Machine-learning estimates, not calculations

Mo2N(001) deposited on ScAl3(110)
functional: estimated r2SCAN+rVV10
work of separation: 3.19 J/m²

Zr(0001) bonded to BaF2(111)
functional: estimated r2SCAN+rVV10
remark: this method failed a lab check: a work of adhesion's change between two substrates
work of separation: 0.86 J/m²

Mo3Ga(110) deposited on Ca(110)
functional: estimated r2SCAN+rVV10
work of separation: 2.43 J/m²

Au(100) deposited on W2B(001)
functional: estimated r2SCAN+rVV10
work of separation: 4.24 J/m²

Pt5Se4(001) deposited on Nb3Au(110)
functional: estimated r2SCAN+rVV10
work of separation: 3.5 J/m²

Pm-3m NiAl(110) on Pm-3m SrTiO3(110)
functional: estimated r2SCAN+rVV10
remark: this method failed a lab check: work of separation
work of separation: 1.28 J/m²

Y2BiO2(001) deposited on CaI2(0001)
functional: estimated r2SCAN+rVV10
remark: this method failed a lab check: work of separation
work of separation: 0.26 J/m²

HoRh(100) deposited on Ca4Sb2O(001)
functional: estimated r2SCAN+rVV10
remark: this method failed a lab check: work of separation
work of separation: 2.02 J/m²

SrPd2(111) deposited on YbIn(111)
functional: estimated r2SCAN+rVV10
work of separation: 2.28 J/m²

B13C2(0001) deposited on Hf2N2S(0001)
functional: estimated r2SCAN+rVV10
remark: this method failed a lab check: work of separation
work of separation: 2.67 J/m²

Nb3Au(100) deposited on TmOI(001)
functional: estimated r2SCAN+rVV10
remark: this method failed a lab check: work of separation
work of separation: 1.04 J/m²

NbP(103) deposited on LiC(101)
functional: estimated r2SCAN+rVV10
remark: this method failed a lab check: work of separation
work of separation: 0.78 J/m²

LaRh(010) deposited on perovskite CaSnO3(010)
functional: estimated r2SCAN+rVV10
remark: this method failed a lab check: work of separation
work of separation: 3.24 J/m²

ScB2(0001) deposited on LiTl(110)
functional: estimated r2SCAN+rVV10
work of separation: 2.69 J/m²

CoSi2(110) deposited on Fe2B(211)
functional: estimated r2SCAN+rVV10
work of separation: 4.11 J/m²

Cd(0001) bonded to LaOCl(001)
functional: estimated r2SCAN+rVV10
remark: this method failed a lab check: a work of adhesion's change between two substrates
work of separation: 0.34 J/m²

La10Si8O3(10-10) deposited on RuO2(101)
functional: estimated r2SCAN+rVV10
work of separation: 3.15 J/m²

P4/mbm Hf3Si2(111) on Pm-3m ScPt3(100)
functional: estimated r2SCAN+rVV10
work of separation: 4.84 J/m²

MoB2(10-14) deposited on Ca2Ge(001)
functional: estimated r2SCAN+rVV10
remark: this method failed a lab check: work of separation
work of separation: 2.36 J/m²

FeAl6(001) deposited on YGa2(0001)
functional: estimated r2SCAN+rVV10
work of separation: 2.53 J/m²

I4/mcm Pt3Ge(112) on Fm-3m Al(100)
functional: estimated r2SCAN+rVV10
work of separation: 3.93 J/m²

Pnma IrSi(011) on Im-3m Mo(110)
functional: estimated r2SCAN+rVV10
work of separation: 4.3 J/m²

hexagonal C(0001) deposited on CoSi2(110)
functional: estimated r2SCAN+rVV10
work of separation: 0.35 J/m²

PtP2(100) deposited on MgAl2O4(100)
functional: estimated r2SCAN+rVV10
work of separation: 1.92 J/m²

P42/mnm RuO2(110) on C2/c Lu2SiO5(10-1)
functional: estimated r2SCAN+rVV10
remark: this method failed a lab check: work of separation
work of separation: 1.32 J/m²

PtS2(0001) deposited on GaSb(110)
functional: estimated r2SCAN+rVV10
work of separation: 0.26 J/m²

ScSi(111) deposited on CdCN2(01-12)
functional: estimated r2SCAN+rVV10
remark: this method failed a lab check: work of separation
work of separation: 1.32 J/m²

Zn(0001) bonded to MgO(110)
functional: estimated r2SCAN+rVV10
remark: this method failed a lab check: a work of adhesion's change between two substrates
work of separation: 1.47 J/m²

P63/mmc Dy(0001) on P63/mmc Tm(10-11)
functional: estimated r2SCAN+rVV10
work of separation: 2.27 J/m²

Mo3Ga(100) deposited on PtCoO2(11-20)
functional: estimated r2SCAN+rVV10
work of separation: 3.32 J/m²

Li3NbO4(110) deposited on BaZrO3(110)
functional: estimated r2SCAN+rVV10
work of separation: 0.9 J/m²

PrMg(100) deposited on IrO2(101)
functional: estimated r2SCAN+rVV10
work of separation: 5.11 J/m²